Estimates for ideal, clean interfaces

* Fm-3m VH2(110) on P63/mmc Ti2AlN(0001): ML-estimated r2SCAN+rVV10 interface separation energy 3.9 J/m²